Estimates for ideal, clean interfaces

estimated r2SCAN+rVV10 run on R-3m Bi2Te3(0001) on C2/c CaGa4O7(20-1) finished: work of separation = 0.32 J/m²